| Crystal | Theory | Remark | Result |
|---|---|---|---|
| amorphous Si58Mg25Y17 oxynitride with 36% N | ML-DFT-r2SCAN | a learned potential made the glass | estimated band gap (tail states included) 3.5 eV |
| amorphous Sc59Si21Al20 oxide | ML-DFT-r2SCAN | a learned potential made the glass | estimated band gap (tail states included) 4.2 eV |
| melt-quenched amorphous Si–Ta–O–N (27.4 at.% Si, 8.7 at.% Ta, 39 at.% O and 24.9 at.% N) | ML-DFT-r2SCAN | a learned potential made the glass | estimated band gap (tail states included) 2.3 eV |
| melt-quenched amorphous Mg–Si–O–N (22.7 at.% Mg, 19.3 at.% Si, 51.7 at.% O and 6.4 at.% N) | ML-DFT-r2SCAN | a learned potential made the glass | estimated band gap (tail states included) 3.6 eV |
| melt-quenched amorphous Ta–Y–La–O–N (30.74 at.% Ta, 1.32 at.% Y, 0.99 at.% La, 40.17 at.% O and 26.78 at.% N) | ML-DFT-HSE06 | a learned potential made the glass | estimated band gap (tail states included) 3.2 eV |
| amorphous Si62Mg38 oxynitride with 21% N | ML-DFT-r2SCAN | a learned potential made the glass | estimated band gap (tail states included) 3.5 eV |
| amorphous As28Ge19Te48S5 | ML-DFT-HSE06 | a learned potential made the glass | estimated band gap (tail states excluded) 1.4 eV |
| melt-quenched amorphous Ge–La–O (32.2 at.% Ge, 1.3 at.% La and 66.4 at.% O) | ML-DFT-HSE06 | a learned potential made the glass | estimated band gap (tail states included) 4.8 eV |
| melt-quenched amorphous GeSbTeSe (atomic ratio Ge:Sb:Te:Se = 26:8:62:4) | ML-r²SCAN+D3 | a learned potential made the glass | estimated band gap (tail states excluded) 0.9 eV |
| melt-quenched amorphous SiSbSe (atomic ratio Si:Sb:Se = 9:12:79) | ML-r²SCAN+D3 | a learned potential made the glass | estimated band gap (tail states excluded) 1.4 eV |
| amorphous Sc64Si36 oxide | ML-DFT-HSE06 | a learned potential made the glass | estimated band gap (tail states included) 5.5 eV |
| amorphous Al39Sb36La25 oxide | ML-DFT-HSE06 | a learned potential made the glass | estimated band gap (tail states included) 4.5 eV |
| amorphous Ga3Ge4Se93 | ML-DFT-HSE06 | a learned potential made the glass | estimated band gap (tail states excluded) 2.2 eV |
| amorphous As8Si3S89 | ML-DFT-HSE06 | a learned potential made the glass | estimated band gap (tail states excluded) 3.2 eV |
| melt-quenched amorphous GeSiAsSbSe (atomic ratio Ge:Si:As:Sb:Se = 61:11:15:9:4) | ML-r²SCAN+D3 | a learned potential made the glass | estimated band gap (tail states excluded) 1.3 eV |
| melt-quenched amorphous GeAsTe (atomic ratio Ge:As:Te = 31:12:57) | ML-r²SCAN+D3 | a learned potential made the glass | estimated band gap (tail states excluded) 1.0 eV |
| amorphous As oxide | ML-DFT-HSE06 | a learned potential made the glass | estimated band gap (tail states included) 4.3 eV |
| melt-quenched amorphous GaSeS (atomic ratio Ga:Se:S = 27:6:67) | ML-DFT-HSE06 | a learned potential made the glass | estimated band gap (tail states excluded) 2.3 eV |
| melt-quenched amorphous AsSbTeSe (atomic ratio As:Sb:Te:Se = 30:15:27:28) | ML-DFT-HSE06 | a learned potential made the glass | estimated band gap (tail states excluded) 1.6 eV |
| melt-quenched amorphous MgAsTeS (atomic ratio Mg:As:Te:S = 10:13:57:20) | ML-DFT-HSE06 | a learned potential made the glass | estimated band gap (tail states excluded) 1.5 eV |
| melt-quenched amorphous Ge–La–Sc–O (28.2 at.% Ge, 3.4 at.% La, 2.7 at.% Sc and 65.6 at.% O) | ML-DFT-r2SCAN | a learned potential made the glass | estimated band gap (tail states included) 3.6 eV |
| melt-quenched amorphous SiSbSeS (atomic ratio Si:Sb:Se:S = 7:26:13:54) | ML-r²SCAN+D3 | a learned potential made the glass | estimated band gap (tail states excluded) 1.7 eV |
| amorphous Si61Sc30Al9 oxynitride with 39% N | ML-DFT-r2SCAN | a learned potential made the glass | estimated band gap (tail states included) 3.1 eV |
| amorphous Ge24Sb32Se35Te9 | ML-r²SCAN+D3 | a learned potential made the glass | estimated band gap (tail states excluded) 1.2 eV |